Machine-learning estimates for materials that may not exist (not simulated directly).

compound; symmetry; system; functional; E_f [eV]
P2 Sr1; P2_1/c; neutral P vacancy defect, phosphorus-rich environment; ML-r²SCAN+rVV10; 1.46
Cr1 Cs2 O4; Pnma; neutral O vacancy defect, oxygen-rich environment; ML-r2SCAN meta-GGA; 4.00
TiMo7N12; Cm; neutral N vacancy, N-rich; ML-r2SCAN meta-GGA; 0.97
Ca16 O32 Si7 Ti1; P1; neutral O vacancy defect, oxygen-rich environment; ML-r2SCAN meta-GGA; 5.93
O5 Pb1 V1 Y1; P-1; neutral O vacancy defect, oxygen-rich environment; ML-r2SCAN meta-GGA; 4.85
MoNi4P; C2/m; neutral Ni vacancy, Ni-rich; ML-r2SCAN meta-GGA; 0.90
Ba1 Zn11; I4_1/amd; neutral Zn vacancy defect, zinc-rich environment; ML-r2SCAN meta-GGA; 0.69
Be2 H6 Os1; R-3; neutral Os vacancy defect, osmium-rich environment; ML-r2SCAN meta-GGA; 2.07
Ba1 Si2 Sr2; P2_1/c; neutral Sr vacancy defect, strontium-rich environment; ML-r2SCAN meta-GGA; 1.96
As1 O5 Ta1; P2_12_12_1; neutral Ta vacancy defect, tantalum-rich environment; ML-r2SCAN meta-GGA; 16.19
Fe1 O1 Ru2; Fm-3m; neutral Ru vacancy defect, ruthenium-rich environment; ML-r2SCAN meta-GGA; -0.04
Mo1 Ni1 Ru1; P2_1/m; neutral Ni vacancy defect, nickel-rich environment; ML-r2SCAN meta-GGA; 2.08